Surrogate-model predictions

Q: What does ML-estimated HSE06 give for N occupying one O site in the first coordination shell of Be on the Hf sublattice in polar orthorhombic HfO2 (remark: shallow levels aren't counted)?
A: The location of ε(0/-1) above the valence band edge is 2.68 eV.

Q: What does estimated HSE06 give for Ge on Si's site next to interstitial Li in alpha-quartz SiO2 (remark: shallow levels aren't counted)?
A: The ε(+1/-1) referenced to the valence band edge is 5.45 eV.

Q: What does ML-HSE06 give for the F_O-Zn_Al pair in θ-Al2O3?
A: The pair binding energy for a Fermi level at mid-gap is 1.07 eV.

Q: What does ML-HSE06 give for Si-site Ca with an adjacent Si vacancy [0] in 4H-SiC?
A: The migration barrier is 5.59 eV.

Q: What does surrogate HSE06 give for interstitially diffusing Co carrying total charge +1 in ZrO2 (tetragonal)?
A: The migration enthalpy is 2.13 eV.

Q: What does estimated HSE06 give for the Ba_Ti-Ni_i complex in rutile TiO2 (P42/mnm)?
A: The binding energy (attraction positive) for Ba_Ti(-2) + Ni_i(0) → Ba_Ti–Ni_i(-2) is 0.2 eV.

Task: estimate the surrogate HSE06 result for chlorine at a nitrogen site next to a sulfur atom occupying a nitrogen site in wurtzite AlN (remark: shallow levels aren't counted).
Answer: transition level above valence band (+1/0) 5.23 eV